Machine-learning estimates for known or invented materials (not first-principles results)

We ran ML-r2SCAN with HSE06 band edges on the nitrogen self-interstitial (N_i) in VCa3NaN4 (space group P-1) (remark: further charges may be stable) and found that its transition level ε(0/1+) measured from the VBM is 0.79 eV.
We ran ML-HSE06 on the silver self-interstitial (Ag_i) in InAgO2 (space group I-42d) (remark: further charges may be stable) and found that its transition level ε(0/1+) measured from the VBM is 0.72 eV.